Estimated by a model fitted to DFT

Compound & System & Functional & Remark & Result \\
\hline
4H-SiC & complex of O at a C site and a Sc_Si substitution & surrogate HSE06 & shallow levels aren't counted & transition level above valence band (+1/0) 2.52 eV \\
polar orthorhombic HfO2 & nearest-neighbor pair of a Fe interstitial and an As atom occupying a Hf site & ML-HSE06 & shallow levels aren't counted & transition level above valence band (-1/-3) 4.76 eV \\